Learned estimates of DFT results (not calculations):

## Ba3Mn2O6 (I4/mmm), at 300 K
ML-r2SCAN+U results
phonon thermal conductivity of the isotopically pure crystal: 4.7 W/(m K)

## Ge2SiSe6 (C2/c), (11-1) surface, from the bulk band edges
ML-HSE06 results
ionization potential (IP): 6.16 eV

## Tl(0001)/CoO-terminated PtCoO2(01−11) interface
ML-r2SCAN+rVV10 results
remark: this method failed a lab check
work of separation W_sep: 1.68 J m⁻²

## Mg2Er/InGaAs2(001)
ML-r²SCAN results
specific interfacial energy: -1.31 J m⁻²